These calculated values have been blurred a little, so none is exact

| compound | space group | system | method | binding energy E_b for Zr_Al[+] + N_i[+] → (Zr_Al-N_i)[2+] (positive means attraction) [eV] |
|---|---|---|---|---|
| wurtzite AlN | P63mc | Zr on Al's site next to interstitial N | approximate HSE06 hybrid DFT | -0.28 |